Neural-network predictions for possibly hypothetical materials.

When ordered Sc0.8In0.2N (space group P3m1) is calculated with ML-r²SCAN, the E_f is -1.71 eV per atom. When Sn vacancy in CsRbCa3Sn2P16 (space group R3m) is calculated with ML-HSE06 (remark: further charges may be stable), the (-/0) CTL above the VBM is 0.63 eV. We ran ML-r2SCAN+rVV10 on a Cu (110)/LaLuO3 (111) stack (remark: this method failed a lab check) and found that its work per unit area to separate the interface into two free surfaces is 1.51 J m⁻². We ran ML-r2SCAN+rVV10 on a (130) slab of AlMg2SbAs4 (space group Imm2) and found that its ionization potential (IP) is 5.25 eV. When the junction between MgS1−xTex (x = 0.125) and GaSb on Ge0.9375Sn0.0625(001) is calculated with ML-HSE06 + SOC (remark: this method failed a lab check), the band offset VBM(MgS0.875Te0.125) − VBM(GaSb) is -2.49 eV. We ran ML-r²SCAN on W76B18Cu6 metallic glass (remark: a learned potential made the glass; the modulus is about 15% above a fully relaxed glass's) and found that its Young's modulus is 244 GPa. When GaMoIrPt (space group Pmmm) is calculated with ML-r²SCAN, the bulk modulus B0 is 263 GPa. When amorphous 78.2TeO2-11.7Al2O3-10.1SrO (mol%) is calculated with ML-r2SCAN+rVV10 (remark: a learned potential made the glass), the energy of formation is -1.64 eV per atom. We ran ML-r2SCAN+rVV10 on HfNa2RbCsO4 (space group P-3m1) and found that its bulk modulus B0 is 45.1 GPa. When Mo3BeSc2O12 (space group Pnnm) is calculated with ML-r²SCAN, the static dielectric constant κ is 20.3. When As vacancy in CaZn2(AsO4)2 (space group P21/c) is calculated with ML-HSE06 (remark: further charges may be stable), the (0/+) CTL above the VBM is 2.33 eV. When a-In9Se84S7 is calculated with ML-r2SCAN+rVV10 (remark: a learned potential made the glass), the Young's modulus is 14.8 GPa. When amorphous As47Sb4S49 is calculated with ML-r2SCAN+D3 (remark: a learned potential made the glass), the ΔEf is -0.03 eV per atom. We ran ML-r2SCAN+rVV10 on amorphous Hf67Ga33 oxide (remark: a learned potential made the glass) and found that its material density is 8.25 g/cm^3. When Rh5MgGe4 (space group P4/mmm) is calculated with ML-r²SCAN, the bulk modulus B0 is 177 GPa. We ran an ML model of the study of a defect (r2SCAN, against HSE06's band edges) on a manganese interstitial (Mn(i)) in SnGe2O6 (space group C2/c) (remark: further charges may be stable) and found that its defect formation energy E_f (EF at midgap, most favorable chemical potentials) is -0.56 eV. When the (001) surface of CdSnAs2 (space group I-42d) is calculated with ML-r2SCAN+rVV10, the surface energy γ is 0.77 J m⁻². We ran ML-r2SCAN+rVV10 with HSE06 band edges on Sc2Si2O7 (110) (thortveitite structure) with a Fe (110) overlayer and found that its φBn is 1.82 eV. When K2VHg2BiCl14 (space group P21) is calculated with ML-rev-vdW-DF2, the E_f is -1.21 eV per atom. When migration of the tellurium interstitial in ScSb3Te6 (space group R-3m) (path: the easiest) is calculated with ML-HSE06 on a learned potential's paths, the diffusion energy barrier is 0.29 eV. When LiNbO3 (11−20) (lithium niobate structure) with a RuAl (110) overlayer is calculated with ML-r2SCAN+rVV10 (remark: this method failed a lab check), the reversible work per unit area to separate the interface into two free surfaces is 1.48 J m⁻². When Os3S (space group P4/nmm) is calculated with ML-r2SCAN+rVV10, the E_f is 0.05 eV per atom. We ran ML-r2SCAN+rVV10 on the neutral arsenic vacancy (V(As)) in In28As22PN7 (space group Pmm2) (As-rich) and found that its E_f is 1.11 eV. We ran ML-r2SCAN+rVV10 on monolayer SnS on NiTe2 and found that its ideal work of separation (unrelaxed) is 0.40 J m⁻². We ran an ML model of a dielectric-dependent hybrid + SOC on CaZr0.75Hf0.25O3/LaGaO3 on SrTiO3(001) (remark: this method failed a lab check) and found that its band offset VBM(CaZr0.75Hf0.25O3) − VBM(LaGaO3) is -0.29 eV. We ran ML-r2SCAN with HSE06's shift on a-Ge20Te50Se30 (remark: a learned potential made the glass; this method failed a lab check) and found that its estimated optical band gap (Tauc) is 0.88 eV. When Co64Zr21B15 metallic glass is calculated with ML-r²SCAN (remark: a learned potential made the glass; the modulus is about 15% above a fully relaxed glass's), the Young's modulus is 145 GPa. When the (100) surface of PrLaCo4 (space group F-43m) is calculated with ML-r²SCAN, the surface energy γ is 1.04 J m⁻². When a-Al2O3 with a crystalline W3MoN4 metal gate is calculated with ML-r²SCAN (remark: a learned potential made the glass), the work of separation W_sep without relaxation is 1.26 J m⁻². When a (100) slab of Ag3In6Li3Te8S4 (space group P-1) (from the bulk band edges) is calculated with ML-r²SCAN, the ionization potential (IP) is 5.53 eV. We ran ML-r2SCAN+rVV10 on a-Sb26As3Te51Se20 (remark: a learned potential made the glass) and found that its Young's modulus is 20.2 GPa. When Fe3ScMg4B4O16 (space group Pmc2_1) is calculated with ML-HSE06, the clamped-ion dielectric permittivity ε(∞) is 3.58.